# Predictions of a model fitted to DFT for materials that may not exist (not first-principles results)

Q: What does ML-hybrid DFT (HSE06) give for RbNdS2 (R-3m)?
A: The electronic contribution to the dielectric constant is 4.4.

Task: estimate the ML-hybrid DFT (HSE06) result for the (0001) surface of LaTiSbO6 (P-31c) (from the bulk band edges).
Answer: E_vac − E_VBM 5.9 eV